# Learned estimates of DFT results for known or invented materials

a-Si23Ge20Sb5Te52 was studied in ML-r²SCAN with HSE06's shift (remark: a learned potential made the glass; this method failed a lab check), where its estimated Tauc gap equals 0.78 eV.

Within ML-r²SCAN+U, niobium tin oxide (NbSnO4) (#35) is found to have an energy of formation of -2.39 eV/atom.

Within ML-r²SCAN+rVV10 with HSE06 band edges, a SiC(110) (F-43m)/InBr(010) (Cmcm) junction is found to have a valence offset (film less substrate) of -0.97 eV.

monolayer Sb2Te3 supported on Zn(10-10) was studied in ML-r²SCAN+rVV10 with HSE06 band edges (remark: this method failed a lab check), where its electron barrier equals -0.15 eV.

The (010) facet of Rh-Pt-In compound RhPt3In (#63) was studied in ML-r²SCAN, where its surface energy equals 1.57 J/m2.

The (11-20) facet of strontium bismuth selenide (Sr2Bi2Se5) (#164) was studied in ML-r²SCAN, where its surface energy equals 0.53 J/m2.

Within ML-r²SCAN+rVV10, Sb(0001) deposited on B-type pentoxide-type Ta2O5(111) (remark: this method failed a lab check) is found to have a work of separation of 0.29 J/m².

amorphous 67.5ZnO–16.6In2O3–15.9Ga2O3 (mol%) was studied in ML-r²SCAN+rVV10 (remark: a learned potential made the glass), where its Young's modulus equals 99 GPa.

β-Sc1.25Ga0.75O3/β-AlIn0.25Ga0.75O3 on β-AlIn0.25Ga0.75O3(−201) was studied in an ML model of a dielectric-dependent hybrid with spin–orbit coupling (remark: this method failed a lab check), where its hole barrier from the first layer into the second equals -0.03 eV.

Ba3La3Hf3In5Os2O26 (#14) was studied in ML-r²SCAN (remark: without LO-TO splitting), where its top optical phonon equals 779 cm-1.

Within ML-r²SCAN, sodium lanthanum sulfide (NaLaS2) (#166) is found to have a static permittivity of 14.1.

Within ML-r²SCAN+rVV10, a-Ge35Sb6P32Lu27 (remark: a learned potential made the glass) is found to have a Young's modulus of 71 GPa.